Properties predicted by machine learning for known or invented materials (not first-principles results).

At the ML-DFT (r2SCAN) level, Sr2La9Al9Ge4 (P63mc) shows a plasma frequency ω_p of 1.42 eV. At the ML-r2SCAN+rVV10 level, Lu2InBiP (Cm) shows a plasma frequency ω_p of 3.38 eV.